README: all listed values are machine-learned estimates of what the stated method would give and should not be cited as calculations or measurements. Some random noise has been added.

ML-estimated r2SCAN predicts the segregation energy (dopant energy at the best interface site minus that inside the semiconductor) for the MoN/Si(110) heterointerface hosting Se on the Si sublattice (remark: an idealized interface) to be about -2.0 eV.
For an extra Zr atom between lattice sites at an interface site in the amorphous SiO1.22N0.52/Si(001) stack (remark: an idealized interface; a learned potential made the glass), ML-estimated r2SCAN gives the segregation energy (best interface site versus semiconductor bulk, negative values favour pile-up) as about 0.0 eV.
The table lists the ML-estimated r2SCAN best-site segregation energy for In at a site normally held by Si at the Si(110) face beneath a layer of Ti (remark: an idealized interface) as -1.5 eV.
When Er on Si(111) with interstitial Au at the interface (remark: an idealized interface) is treated with ML-estimated r2SCAN, the interface segregation energy (referenced to the dopant inside the semiconductor, negative if the best interface site attracts it) is -3.4 eV.
The ML-estimated r2SCAN segregation energy (final minus initial energy as the dopant leaves the semiconductor interior for the best interface site) for an extra Ta atom between lattice sites at the boundary between Si(111) and a film of Hf5Si3 (remark: an idealized interface) is -2.8 eV.
In this work, the segregation energy per atom (most stable interface position minus a position inside the semiconductor) for an interstitial Cu atom at the interface between Sc2Pt and Si(111) (remark: an idealized interface) at the ML-estimated r2SCAN level is about -1.3 eV.
The predicted segregation energy (dopant energy at the best interface site minus that inside the semiconductor) for the ZrC/Si(110) heterointerface hosting a single Hf interstitial (remark: an idealized interface), using ML-estimated r2SCAN, is -2.2 eV.
Applied to a single W interstitial sitting between the Ru film and the Si(111) surface (remark: an idealized interface), ML-estimated r2SCAN gives the bulk-to-interface transfer energy (dopant energy at the best interface site minus that in the semiconductor) as -2.4 eV.
Q: What is the ML-estimated r2SCAN dopant segregation energy (best interface site relative to the semiconductor interior, negative if the interface is preferred) for a single B interstitial at the boundary between Si(110) and a film of Ta5B6 (remark: an idealized interface)? A: -3.67 eV.
The ML-estimated r2SCAN functional places the segregation energy for the amorphous AlLaO3/Ge(001) interface with Mg occupying one Ge site (remark: an idealized interface; a learned potential made the glass) at -2.1 eV.
The predicted segregation energy (energy change on moving the dopant from inside the semiconductor to its most stable interface site) for S occupying one Ge site at the interface that Ge(001) forms with Pt (remark: an idealized interface), using ML-estimated r2SCAN, is -1.65 eV.
We report the ML-estimated r2SCAN best-site segregation energy for a substitutional Sn atom at the plane of contact between Lu and Si(110) (remark: an idealized interface) as -0.79 eV.
Entry for an interstitial H atom at the interface of Si(001) with an overlayer of amorphous Ga2O3 (remark: an idealized interface; a learned potential made the glass): ML-estimated r2SCAN minimum segregation energy (interface minus semiconductor interior, at the most favourable site) = about -1.2 eV.
The entry for Rh (fcc) on Si(111) with one vanadium atom in an interstitial position at the interface (remark: an idealized interface) records the ML-estimated r2SCAN interface segregation energy (referenced to the dopant inside the semiconductor, negative if the best interface site attracts it) as -1.6 eV.
Our ML-estimated r2SCAN estimate of the segregation energy per atom (most stable interface position minus a position inside the semiconductor) for one Ni atom in an interstitial position at the boundary between SiGe(110) and a film of TiSi (remark: an idealized interface) is -2.5 eV.
The segregation energy per dopant atom for the Er3Si5/Ge(001) interface with one Ga atom in place of a host Ge atom (remark: an idealized interface), according to ML-estimated r2SCAN, is -0.9 eV.
Density functional theory with ML-estimated r2SCAN puts the dopant segregation energy (best interface site relative to the semiconductor interior, negative if the interface is preferred) for a single C atom replacing Si where GdSi (FeB type) meets SiGe(001) (remark: an idealized interface) at -2.53 eV.
